ML-r2SCAN+rVV10 gives rhombohedral ZnK4Sb2(0001) surface (space group R-3m, #166) an ionisation energy of 2.84 eV. ML-DFT (r2SCAN) gives orthorhombic TiIn3O5N(110) surface (space group Cmc21, #36) an ionisation energy of 6.15 eV. ML-DFT (r2SCAN) gives triclinic Ca4O7(112) surface (space group P-1, #2) an ionisation energy of 4.57 eV. ML-DFT (r2SCAN) predicts that monoclinic N2H7B7Nb2ICl(10-2) surface (space group P21/c, #14) has an ionisation energy of 4.94 eV. ML-r2SCAN+rVV10 gives cubic MnO2(110) surface (space group Ia-3, #206) an ionisation energy of 7.44 eV. ML-r2SCAN+rVV10 gives rhombohedral Ga2In2ZnAs4S(11-20) surface (space group R3m, #160) an ionisation energy of 5.20 eV. ML-DFT (r2SCAN) predicts that rhombohedral ScLiTe2(0001) surface (space group R-3m, #166) has an ionisation energy of 3.81 eV. ML-DFT (r2SCAN) predicts that triclinic Al2Ni11O14(010) surface (space group P-1, #2) has an ionisation energy of 4.79 eV. ML-r2SCAN+rVV10 predicts that the (311) surface of BaOF (space group Cmce) has an ionisation energy of 4.13 eV. ML-DFT (r2SCAN) gives orthorhombic Tm2SnS4(100) surface (space group Pnma, #62) (remark: 4f levels left out) an ionisation energy of 5.37 eV. ML-DFT (r2SCAN) gives orthorhombic InLa3O6(100) surface (space group Pnnm, #58) an ionisation energy of 5.20 eV. ML-r2SCAN+rVV10 gives the (01-15) surface of BaNa2ScCuSiSe6 (space group R3) an ionisation energy of 4.58 eV. ML-DFT (r2SCAN) predicts that orthorhombic ZnSrO2(130) surface (space group Cmcm, #63) has an ionisation energy of 3.94 eV. ML-r2SCAN+U predicts that monoclinic Sn2Co2BaO7(131) surface (space group C2/m, #12) has an ionisation energy of 4.87 eV. ML-DFT (r2SCAN) gives tetragonal BeH2(100) surface (space group P42/mnm, #136) an ionisation energy of 7.18 eV. ML-r2SCAN+rVV10 gives monoclinic Si5S6(100) surface (space group C2/m, #12) an ionisation energy of 5.64 eV. ML-DFT (r2SCAN) predicts that the (100) surface of Cs6K4Na5In5F30 (space group Fm-3m) has an ionisation energy of 6.91 eV. ML-r2SCAN+rVV10 gives orthorhombic SnCa2Te4(010) surface (space group Pmn21, #31) an ionisation energy of 5.31 eV. ML-r2SCAN+rVV10 gives tetragonal CuNbRa3Br3F11(111) surface (space group P4/nmm, #129) an ionisation energy of 6.67 eV. ML-DFT (r2SCAN) gives the (110) surface of Zn3SiO5 (space group P42/mcm) an ionisation energy of 6.54 eV. ML-DFT (r2SCAN) gives the (103) surface of Rb3AsP2O9 (space group I41/amd) an ionisation energy of 5.41 eV. ML-DFT (r2SCAN) predicts that monoclinic Rb2Ca4O10(31-1) surface (space group C2/m, #12) has an ionisation energy of 4.04 eV. ML-r2SCAN+rVV10 gives tetragonal NiK6C8(211) surface (space group I4/mmm, #139) an ionisation energy of 2.55 eV. ML-DFT (r2SCAN) predicts that the (100) surface of NiSnO3 (space group Pbca) has an ionisation energy of 5.80 eV. ML-DFT (r2SCAN) gives tetragonal SnMgAg2O4(001) surface (space group I-42m, #121) an ionisation energy of 5.37 eV. ML-r2SCAN+rVV10 gives hexagonal HfScMgRb3O6(10-11) surface (space group P-6c2, #188) an ionisation energy of 3.20 eV. ML-DFT (r2SCAN) predicts that trigonal VBe2TaCa2O9(0001) surface (space group P3m1, #156) has an ionisation energy of 6.36 eV. ML-DFT (r2SCAN) gives the (010) surface of Zn2TeO (space group Cm) an ionisation energy of 5.42 eV. ML-r2SCAN+U predicts that tetragonal GaPO4(100) surface (space group I41/amd, #141) has an ionisation energy of 8.46 eV. ML-DFT (r2SCAN) gives monoclinic FrPbLiO3(10-1) surface (space group P21/c, #14) an ionisation energy of 4.54 eV. ML-DFT (r2SCAN) predicts that trigonal PdCd2Ca3O6(10-11) surface (space group P31c, #159) has an ionisation energy of 3.82 eV. ML-DFT (r2SCAN) predicts that monoclinic Au3O8C2(11-1) surface (space group P21/c, #14) has an ionisation energy of 6.98 eV.